Formula; Space group; Case; Method; Remark; Result
SrNi2(NO4)2; P-1; (-111)-oriented surface; ML-r2SCAN+U; -; surface energy 0.37 J/m²
Sc6CuSnPtRh; I-4; (101)-oriented surface; ML-DFT-PBEsol; -; workfunction 3.42 eV
Li3MgSbO5; P-1; -; ML-DFT-r2SCAN; -; bulk modulus 105 GPa
VSe2 contact to single-layer ZrSe2; -; -; ML-r2SCAN+rVV10; -; work of adhesion W_adh for rigid separation 0.27 J/m²
SiS2; P21/c; F atom occupying a S lattice site (F_S); ML-r2SCAN with HSE06 band edges; further charges may be stable; acceptor level (0/-) above Ev 2.70 eV
ErAl8SiPdAu3; R-3c; -; ML-DFT-r2SCAN; -; heat of formation -0.57 eV atom⁻¹
AgAlSiO4; R3c; -; ML-DFT-r2SCAN; -; εs 4.55
Zr2Fe; I4/mmm; (116)-oriented surface; ML-DFT-PBEsol; -; surface energy 1.93 J/m²
NdScSe; Pnma; -; ML-r2SCAN+rVV10; without LO-TO splitting; highest optical phonon frequency at Γ 235 1/cm
WZnAl2; P4/nmm; -; ML-DFT-r2SCAN; -; bulk modulus 159 GPa
largely disordered Pt3Ba on amorphous HfO2 with 2 O/nm² between them; -; -; ML-DFT-r2SCAN; a learned potential made the glass; work of adhesion Wad for rigid separation 2.51 J/m²
amorphous Ga–Ge–Sb–Te–Se (11 at.% Ga, 42 at.% Ge, 8 at.% Sb, 34 at.% Te and 5 at.% Se); -; -; an ML model of a learned potential; -; ρ 5.25 g/cm^3
ZnGeP2; I-42d; Sb atom occupying a Ge lattice site (Sb_Ge); ML-DFT-HSE06; further charges may be stable; donor level (+/0) above Ev 1.56 eV
Zn4GePI; Fdd2; (010) surface; ML-DFT-r2SCAN; -; surface energy 0.45 J/m²
K2ZnPb; Cmcm; -; ML-DFT-r2SCAN; -; conduction-band effective mass 0.55 m_e
Al14Sn2Te15Se7; P-42m; -; ML-optB88-vdW; -; heat of formation -0.53 eV atom⁻¹
TlCuTcBr6; P312; -; ML-r2SCAN+rVV10; -; estimated bandgap 0.70 eV
C20H26SnV4O12S2; P-1; -; ML-r2SCAN+rVV10; -; conduction-band effective mass 20.8 m_e
Ti5Cu2Ga; P42/m; -; ML-DFT-r2SCAN; -; plasma frequency 2.04 eV
Tm6Ge4Se17; P-1; -; ML-DFT-r2SCAN; -; effective mass of holes 2.02 m_e
Ba10La3Zn2Cu20; P-421m; -; ML-r2SCAN+rVV10; -; shear modulus μ 12.7 GPa
Mg4NbAlZnN6; P63/mmc; -; ML-DFT-r2SCAN; -; isotope-pure κph at T = 300 K, averaged over directions (BTE, r2SCAN) 16.8 W m⁻¹ K⁻¹
Ag2CdGeS4; P21/m; (001) surface; ML-r2SCAN+rVV10; -; E_vac − E_VBM 5.58 eV
Ba13Sr3AlSn3Au3; P4mm; -; ML-DFT-r2SCAN; -; estimated bandgap 0.00 eV
InSb6Pt2Rh; R-3; -; ML-DFT-r2SCAN; -; shear modulus μ 49 GPa
Ba5Ca3Te8; R-3m; -; ML-evGW0; -; estimated bandgap 3.04 eV
amorphous NdScO3 in contact with GaN; -; -; ML-r2SCAN with hybrid band edges; "a learned potential made the glass; this method failed a lab check; 4f levels left out"; electron barrier height 1.57 eV
P6222 CrSi2 (10-10) covered by Pm-3m ScPt3 (110); -; -; ML-r2SCAN+rVV10; this method failed a lab check; ideal work of separation 4.61 J/m²
HoTaC2; Pnma; (210)-oriented surface; ML-DFT-r2SCAN; -; surface energy 1.88 J/m²
Pnma Sb2Se3 (100) with a P63/mmc MnSb (10-11) overlayer; -; -; ML-r2SCAN+rVV10 with HSE06 band edges; this method failed a lab check; φBn 0.36 eV
amorphous zirconium lead oxide (Pb/(Zr+Pb) = 0.12); -; -; ML-DFT-r2SCAN; a learned potential made the glass; low-frequency dielectric constant 24.3
SmGaN2; Fmm2; -; ML-DFT-r2SCAN; -; shear modulus μ 65 GPa